Surrogate-model predictions

## tetragonal tungsten disilicide (001)/face-centered cubic aluminum(110)
ML-predicted r2SCAN+rVV10 results
ideal work of separation: 2.58 J m-2

## cubic yttrium dodecaboride (100)/trigonal AgScSe2(10-14)
ML-predicted r2SCAN+rVV10 results
remark: this method failed a lab check: work of separation
ideal work of separation: 1.13 J m-2

## cubic thorium mononitride (100)/hexagonal lithium peroxide (10-12)
ML-predicted r2SCAN+rVV10 results
remark: this method failed a lab check: work of separation
ideal work of separation: 6.52 J m-2

## P63/mmc Zr(0001) on P63/mmc Ti3Al(0001)
ML-predicted r2SCAN+rVV10 results
ideal work of separation: 3.83 J m-2

## Im-3m V(110) on R-3m KPrO2(10-14)
ML-predicted r2SCAN+rVV10 results
remark: this method failed a lab check: work of separation
ideal work of separation: 1 J m-2

## Pmmn Ag3Sn(001) on P3121 IrGe4(10-11)
ML-predicted r2SCAN+rVV10 results
ideal work of separation: 1.39 J m-2

## Cu3Au-type HfIr3(111)/cubic V3Ge(111)
ML-predicted r2SCAN+rVV10 results
ideal work of separation: 5.01 J m-2

## cubic Cu3Au(111)/CsCl-type TiRe(111)
ML-predicted r2SCAN+rVV10 results
ideal work of separation: 3.79 J m-2

## cubic magnesium ditelluride (100)/cubic sodium fluoride (100)
ML-predicted r2SCAN+rVV10 results
ideal work of separation: 0.2 J m-2

## YB-terminated aluminium diboride-type yttrium diboride (11−21)/sodium(110) interface
ML-predicted r2SCAN+rVV10 results
remark: this method has passed no lab check, and failed one on pairs that react
ideal work of separation: 0.94 J m-2

## cubic perovskite-type SrVO3(110)/rhenium(0001) interface
ML-predicted r2SCAN+rVV10 results
remark: this method has passed no lab check, and failed one on pairs that react
ideal work of separation: 1.63 J m-2

## D8m pentatungsten trisilicide (110)/γ-Ni(110)
ML-predicted r2SCAN+rVV10 results
ideal work of separation: 5.26 J m-2

## tetragonal Hf2Ge(112)/cubic lithium bromide (100)
ML-predicted r2SCAN+rVV10 results
remark: this method failed a lab check: work of separation
ideal work of separation: 0.63 J m-2

## hexagonal holmium(0001)/hexagonal beryllium oxide (0001)A
ML-predicted r2SCAN+rVV10 results
remark: this method failed a lab check: work of separation
ideal work of separation: 1.95 J m-2

## L12 NbRh3(100)/tetragonal copper aluminum diselenide (101)
ML-predicted r2SCAN+rVV10 results
remark: this method failed a lab check: work of separation
ideal work of separation: 2.22 J m-2

## P63/mmc Co(0001) on Pm-3m TiRu(100)
ML-predicted r2SCAN+rVV10 results
ideal work of separation: 4.76 J m-2

## cubic LaRu2(110)/cubic YMg(110)
ML-predicted r2SCAN+rVV10 results
ideal work of separation: 2.92 J m-2

## CrB-type nickel monoboride (111)/face-centered cubic aluminum(100)
ML-predicted r2SCAN+rVV10 results
ideal work of separation: 2.68 J m-2

## face-centered cubic gold(110)/fcc copper(100)
ML-predicted r2SCAN+rVV10 results
ideal work of separation: 2.81 J m-2

## monoclinic indium tantalate (010)/ferroelectric orthorhombic hafnium oxide (100)
ML-predicted r2SCAN+rVV10 results
ideal work of separation: 2.8 J m-2

## tetragonal cadmium germanium arsenide (100)/orthorhombic zinc chloride (100)
ML-predicted r2SCAN+rVV10 results
ideal work of separation: 0.54 J m-2

## Pm-3m Fe4N(111) on R-3 ZnSnF6(11-20)
ML-predicted r2SCAN+rVV10 results
remark: this method failed a lab check: work of separation
ideal work of separation: 1.46 J m-2

## rock salt-type calcium oxide (110)/titanium nitride (001) interface
ML-predicted r2SCAN+rVV10 results
remark: this method failed a lab check: a work of adhesion's change between two substrates
ideal work of separation: 1.25 J m-2

## tetragonal ditungsten boride (001)/tetragonal HfSiS(001)
ML-predicted r2SCAN+rVV10 results
ideal work of separation: 2.78 J m-2